At the ML-HSE06 level, Ga6Zn4Ti2Si3O23 (P2_1, monoclinic) shows an electronic permittivity of 3.23.

According to ML-PBE0, Hg3Np2HfLi3O15 (C2/c, monoclinic) has an electronic permittivity of 4.08.

At the ML-r2SCAN level, RbSrTaSe4 (P21/m) shows an electronic permittivity of 4.54.

At the ML-HSE06 level, CeSr2PoO6 (Fm-3m, cubic) shows an electronic permittivity of 4.77.

According to ML-HSE06, Zn2CaRb3F9 (P-3m1, trigonal) has an electronic permittivity of 2.19.

At the ML-r2SCAN level, Be3LaN3 (Pm-3n, cubic) shows an electronic permittivity of 6.43.

At the ML-HSE06 level, ScMg3N3 (P2/m, monoclinic) shows an electronic permittivity of 5.56.

At the ML-r2SCAN level, Ag3Re3Ca6N10 (P-6m2, hexagonal) shows an electronic permittivity of 6.25.